Learned estimates of DFT results for possibly hypothetical materials (not first-principles results)

Tl16Pd7PtS4Br28 (#123) (at 300 K) was studied in ML-r2SCAN+rVV10, where its isotopically pure κ_ph equals 0.32 W/m-K.